# A fitted model's guesses for known or invented materials

Sr6LuI18 [P1]
functional: ML-r²SCAN+rVV10
average electron effective mass: 8.4 mₑ

Ni16Mg15CuO32 [I4/mmm]
functional: ML-r²SCAN+U
K0: 191 GPa